Predictions of a model fitted to DFT for materials that may not exist (not calculations):

Calculations on the TiSi-terminated Ti5Si3(10−11)/RuAl(110) interface with ML-r2SCAN+rVV10 (remark: this method failed a lab check) yield a work of separation of 3.92 J/m².
Calculations on the Ni2Si(210)/In(101) interface with ML-r2SCAN+rVV10 (remark: this method failed a lab check) yield a work of separation of 2.05 J/m².
With ML-r2SCAN+rVV10, we obtain for the quartz-structured SiO2(0001)/CoAl(110) interface (remark: this method failed a lab check) a work of separation of 0.25 J/m².
Calculations on the α-cristobalite-structured SiO2(111)/Cd(0001) interface with ML-r2SCAN+rVV10 (remark: this method failed a lab check) yield a work of separation of 0.45 J/m².
Calculations on the TaN-terminated Ta2N(10−11)/Ca(001) interface with ML-r2SCAN+rVV10 (remark: this method failed a lab check) yield a work of separation of 1.84 J/m².
With ML-r2SCAN+rVV10, we obtain for Cu(001) on WB(112) (α-MoB structure) (remark: this method failed a lab check) a work of separation of 3.58 J/m².
Calculations on the O-terminated PtCoO2(0001)/Sr(111) interface with ML-r2SCAN+rVV10 (remark: this method failed a lab check) yield a work of separation of 3.76 J/m².
With ML-r2SCAN+rVV10, we obtain for the Al-terminated LiAlO2(101)/V(110) interface (remark: this method failed a lab check) a work of separation of 2.39 J/m².
Calculations on Mg(0001) on ZnF2(110) (rutile structure) with ML-r2SCAN+rVV10 (remark: this method failed a lab check) yield a work of separation of 1.10 J/m².
With ML-r2SCAN+rVV10, we obtain for the Ti-terminated Ti2AlN(0001)/NiAl(110) interface (remark: this method failed a lab check) a work of separation of 4.43 J/m².
With ML-r2SCAN+rVV10, we obtain for Ru(0001) on SrO(110) (rock salt structure) (remark: this method failed a lab check) a work of separation of 1.42 J/m².
Calculations on the B-terminated Mo2B(001)/TiAl(101) interface with ML-r2SCAN+rVV10 (remark: this method failed a lab check) yield a work of separation of 4.39 J/m².
Calculations on Bi(0001) on Ta-ended Ta2B(001) (CuAl2 structure) with ML-r2SCAN+rVV10 (remark: this method failed a lab check) yield a work of separation of 1.95 J/m².
Calculations on the CoSi(001)/RuAl(110) interface with ML-r2SCAN+rVV10 (remark: this method failed a lab check) yield a work of separation of 3.94 J/m².
With ML-r2SCAN+rVV10, we obtain for the TiSi(210)/Ga(010) interface (remark: this method failed a lab check) a work of separation of 2.08 J/m².
With ML-r2SCAN+rVV10, we obtain for AgMg(110) on Pb-ended PbTiO3(100) (tetragonal perovskite structure) (remark: this method failed a lab check) a work of separation of 0.74 J/m².